Surrogate-model predictions for possibly hypothetical materials (not calculations):

Calculations on La5SbTe4 (No. 87) with ML-r2SCAN+rVV10 yield a shear-wave speed cs of 2.1 km s⁻¹.
Calculations on CaTi2Se2(PSe4)2 (No. 43) with ML-DFT (r2SCAN) yield a shear-wave speed cs of 1.6 km s⁻¹.
Calculations on BaGe4O9 (No. 15) with ML-DFT (r2SCAN) yield a shear-wave speed cs of 3.2 km s⁻¹.
With ML-DFT (r2SCAN), we obtain for V6PtSb (P4/mmm) a shear-wave speed cs of 3.2 km s⁻¹.
With ML-DFT (r2SCAN), we obtain for Al3Fe9Pd4Au2 (No. 115) a shear-wave speed cs of 2.3 km s⁻¹.
With ML-r2SCAN+rVV10, we obtain for CuC3NH4I (No. 2) a shear-wave speed cs of 1.6 km s⁻¹.
Calculations on BAl4P5 (No. 44) with ML-DFT (r2SCAN) yield a shear-wave speed cs of 5.0 km s⁻¹.
Calculations on SrMg2Zr9Fe6 (No. 139) with ML-DFT (r2SCAN) yield a shear-wave speed cs of 2.4 km s⁻¹.
Calculations on ZnTiCr2S6 (No. 146) with ML-DFT (r2SCAN) yield a shear-wave speed cs of 3.3 km s⁻¹.
With ML-DFT (r2SCAN), we obtain for La3Pt3ZnSn2 (No. 38) a shear-wave speed cs of 1.9 km s⁻¹.
Calculations on Ag2SiI6O18 (No. 148) with ML-DFT (r2SCAN) yield a shear-wave speed cs of 2.0 km s⁻¹.
Calculations on La9Y3Bi4Pd2 (R3m) with ML-r2SCAN+rVV10 yield a shear-wave speed cs of 1.8 km s⁻¹.